These calculated values have been blurred a little, so none is exact

With approximate HSE06, we obtain for Cd substituting for Ga next to a missing Ga atom in hexagonal GaN (remark: Cd_Ga–v_Ga can rearrange into a lower defect) a E(-2/-3) − E_VBM of 2.51 eV.
With approximate HSE, we obtain for a substitutional vanadium impurity at the silicon site adjacent to a substitutional aluminum impurity at the silicon site in 4H-SiC a charge-state transition level (−1/−2) referenced to the VBM of 2.72 eV.
With approximate HSE06, we obtain for the Ba_Hf-C_O pair in monoclinic HfO2 a binding energy of the pair in charge state -4 of -1.66 eV.
With approximate HSE06, we obtain for a nearest-neighbor pair of a Cl_O substitution and substitutional calcium on the aluminum sublattice in α-Al2O3 in R-3c a binding energy for all-neutral constituents of 7.93 eV.
Calculations on a complex of substitutional Zn on the Al sublattice and a Zn atom occupying an Al site in wurtzite AlN with approximate HSE06 yield an energy of the +1/0 transition above the valence band top of 0.05 eV.